* CoSbS2Br (P1, no. 1): ML-r²SCAN+rVV10 hole mass 1.87 m_e
* C4H5O3Cl3 (P-1, no. 2): ML-r²SCAN+rVV10 hole mass 7.2 m_e